Values estimated by a neural network for real and hypothetical materials (not simulated directly)

ML-r2SCAN shifted to the HSE06 gap run on Na₄Mg₃(AsO₄)₃F [P4̄3n] finished: limiting efficiency of a 0.5-micrometre-thick solar cell based on the direct absorption spectrum = 0.0 %